Surrogate-model predictions

We ran surrogate r²SCAN+rVV10 on Fm-3m LuS(100) on Pnma ZrPtGe(100) and found that its work of separation is 2.27 J/m². When Pm-3m HoHg(100) on Fm-3m NaBr(100) is calculated with surrogate r²SCAN+rVV10 (remark: this method failed a lab check: work of separation), the work of separation is 0.52 J/m². We ran surrogate r²SCAN+rVV10 on Fm-3m Fe3Si(110) on P4/nmm LaOF(001) (remark: this method failed a lab check: work of separation) and found that its work of separation is 1.06 J/m². We ran surrogate r²SCAN+rVV10 on the C-ended Ti3AlC(111) (antiperovskite structure)/Li(110) interface (remark: this method has passed no lab check, and failed one on pairs that react) and found that its work of separation is 2.39 J/m². We ran surrogate r²SCAN+rVV10 on orthorhombic YSi(010) on cubic Pt(110) and found that its work of separation is 5 J/m². We ran surrogate r²SCAN+rVV10 on the CdF2(110) (fluorite structure)/CuAu(101) interface (remark: this method failed a lab check: a work of adhesion's change between two substrates) and found that its work of separation is 0.91 J/m². We ran surrogate r²SCAN+rVV10 on orthorhombic TiB(001) on cubic Pb(111) and found that its work of separation is 2.27 J/m². When Fm-3m Al(110) on P63/m Nb3S4(11-20) is calculated with surrogate r²SCAN+rVV10, the work of separation is 1.16 J/m².